# Machine-learning estimates for real and hypothetical materials

We ran ML-r2SCAN+rVV10 on a V$_{S}^{0}$ center in orthorhombic Zn$_{3}$HgS$_{4}$ [Pmn2$_{1}$, no. 31] (S-rich growth conditions) and found that its defect formation enthalpy ΔH$_{f}$ is 2.24 eV.
When a neutral Ta vacancy in La3Mn2Ta3O14 [R-3m] (Ta-rich) is calculated with ML-r2SCAN+U, the defect formation enthalpy ΔH$_{f}$ is 10.05 eV.
We ran ML-DFT (r2SCAN) on a V$_{Te}^{0}$ center in tetragonal Pd$_{3}$AgTe$_{4}$ [P4$_{2}$/m, no. 84] (Te-rich growth conditions) and found that its defect formation enthalpy ΔH$_{f}$ is 1.82 eV.
We ran ML-DFT (r2SCAN) on a V$_{Cu}^{0}$ center in tetragonal Cu$_{3}$Pt$_{12}$Mo [P4/mmm, no. 123] (Cu-rich growth conditions) and found that its defect formation enthalpy ΔH$_{f}$ is 1.00 eV.
We ran ML-HSE06+D3 on a V$_{S}^{0}$ center in monoclinic YBi$_{3}$S$_{6}$ [P2$_{1}$/m, no. 11] (S-rich growth conditions) and found that its defect formation enthalpy ΔH$_{f}$ is 1.73 eV.
When a neutral S vacancy in RbHgSbS3 [P21/c] (S-rich) is calculated with ML-r2SCAN+rVV10, the defect formation enthalpy ΔH$_{f}$ is 1.34 eV.
We ran ML-r2SCAN+rVV10 on a V$_{Rh}^{0}$ center in orthorhombic RhBa$_{4}$ [Cmce, no. 64] (Rh-rich growth conditions) and found that its defect formation enthalpy ΔH$_{f}$ is 0.62 eV.
When a V$_{Y}^{0}$ center in cubic ZnAu$_{2}$Y [Fm-3m, no. 225] (Y-rich growth conditions) is calculated with ML-DFT (r2SCAN), the defect formation enthalpy ΔH$_{f}$ is 2.36 eV.
We ran ML-r2SCAN+D4 on a V$_{N}^{0}$ center in rhombohedral Al(N$_{3}$)$_{3}$ (aluminium azide) [R-3m, no. 166] (N-rich growth conditions) and found that its defect formation enthalpy ΔH$_{f}$ is 0.39 eV.
When a v$_{Mg}^{0}$ center in hexagonal Cu$_{5}$FeV$_{3}$Mg$_{7}$La [P-6, no. 174] (Mg-rich growth conditions) is calculated with ML-DFT (r2SCAN), the defect formation enthalpy ΔH$_{f}$ is 1.25 eV.
When a V$_{Y}^{0}$ center in orthorhombic PtY$_{4}$Ge$_{3}$ [Pmm2, no. 25] (Y-rich growth conditions) is calculated with ML-DFT (r2SCAN), the defect formation enthalpy ΔH$_{f}$ is 3.16 eV.
When a neutral Sr vacancy in Sr [Fm-3m] (Sr-rich) is calculated with ML-DFT (r2SCAN), the defect formation enthalpy ΔH$_{f}$ is 1.14 eV.
We ran ML-DFT (r2SCAN) on a neutral Au vacancy in AuGeN [C2/m] (Au-rich) and found that its defect formation enthalpy ΔH$_{f}$ is 0.90 eV.
We ran ML-DFT (r2SCAN) on a neutral Ni vacancy defect in Ga2NiTb [Cmmm] (Ni-rich) and found that its defect formation enthalpy ΔH$_{f}$ is 1.49 eV.
We ran ML-DFT (r2SCAN) on a V$_{Ba}^{0}$ center in rhombohedral RhNi$_{2}$Ba$_{2}$ [R-3m, no. 166] (Ba-rich growth conditions) and found that its defect formation enthalpy ΔH$_{f}$ is 1.99 eV.
We ran ML-r2SCAN+U on a V$_{O}^{0}$ center in orthorhombic Ta$_{2}$Ca$_{4}$O$_{9}$ [Pbcn, no. 60] (O-rich growth conditions) and found that its defect formation enthalpy ΔH$_{f}$ is 6.70 eV.
When a V$_{O}^{0}$ center in orthorhombic MoGa$_{2}$TiO$_{6}$ [Fmm2, no. 42] (O-rich growth conditions) is calculated with ML-r2SCAN+U, the defect formation enthalpy ΔH$_{f}$ is 4.67 eV.
When a neutral O vacancy in WO3 [P21/c] (O-rich) is calculated with ML-DFT (r2SCAN), the defect formation enthalpy ΔH$_{f}$ is 3.80 eV.
When a V$_{Rb}^{0}$ center in monoclinic BiRbGeS$_{4}$ [P2$_{1}$/c, no. 14] (Rb-rich growth conditions) is calculated with ML-DFT (r2SCAN), the defect formation enthalpy ΔH$_{f}$ is 4.15 eV.
We ran ML-DFT (r2SCAN) on a v$_{O}^{0}$ center in berdesinskiite (V$_{2}$TiO$_{5}$) (O-rich growth conditions) and found that its defect formation enthalpy ΔH$_{f}$ is 5.44 eV.
When a V$_{Ga}^{0}$ center in cubic Ga$_{6}$Ca$_{4}$O$_{12}$Te [I-43m, no. 217] (Ga-rich growth conditions) is calculated with ML-DFT (r2SCAN), the defect formation enthalpy ΔH$_{f}$ is 8.29 eV.
We ran ML-DFT (r2SCAN) on a V$_{O}^{0}$ center in trigonal Zn$_{2}$(PO$_{4}$)(OH) (zinc hydroxyphosphate) [P3, no. 143] (O-rich growth conditions) and found that its defect formation enthalpy ΔH$_{f}$ is 3.83 eV.
We ran ML-DFT (r2SCAN) on a V$_{Ga}^{0}$ center in triclinic ZnGaMn$_{4}$ [P-1, no. 2] (Ga-rich growth conditions) and found that its defect formation enthalpy ΔH$_{f}$ is 1.84 eV.
We ran ML-DFT (r2SCAN) on a V$_{La}^{0}$ center in monoclinic CuLaOI$_{2}$ [P2$_{1}$/m, no. 11] (La-rich growth conditions) and found that its defect formation enthalpy ΔH$_{f}$ is 9.27 eV.
We ran ML-DFT (r2SCAN) on a neutral O vacancy in BaMgTe2O7 [Ama2] (O-rich) and found that its defect formation enthalpy ΔH$_{f}$ is 2.12 eV.
We ran ML-DFT (r2SCAN) on a V$_{Rh}^{0}$ center in cubic Rh$_{3}$PdP [Pm-3m, no. 221] (Rh-rich growth conditions) and found that its defect formation enthalpy ΔH$_{f}$ is 0.72 eV.
When a V$_{Se}^{0}$ center in tetragonal In$_{2}$Ca$_{3}$Se$_{6}$ [I4/mmm, no. 139] (Se-rich growth conditions) is calculated with ML-r2SCAN+rVV10, the defect formation enthalpy ΔH$_{f}$ is 1.47 eV.
We ran ML-DFT (r2SCAN) on a neutral Se vacancy in Si4Te5Se3 [I-4] (Se-rich) and found that its defect formation enthalpy ΔH$_{f}$ is 1.82 eV.
When a neutral Br vacancy in PaNBr [P4/nmm] (Br-rich) is calculated with ML-r2SCAN+rVV10, the defect formation enthalpy ΔH$_{f}$ is 3.75 eV.
When a V$_{Ag}^{0}$ center in orthorhombic InMg$_{2}$AgS$_{4}$ [Pmn2$_{1}$, no. 31] (Ag-rich growth conditions) is calculated with ML-r2SCAN+rVV10, the defect formation enthalpy ΔH$_{f}$ is 1.77 eV.
When a V$_{Se}^{0}$ center in monoclinic MnPb$_{2}$TeSe$_{6}$ [C2/m, no. 12] (Se-rich growth conditions) is calculated with ML-r2SCAN+U, the defect formation enthalpy ΔH$_{f}$ is 0.43 eV.
When a V$_{Ag}^{0}$ center in cubic AgPdMg$_{2}$ [Fm-3m, no. 225] (Ag-rich growth conditions) is calculated with ML-r2SCAN+rVV10, the defect formation enthalpy ΔH$_{f}$ is 0.64 eV.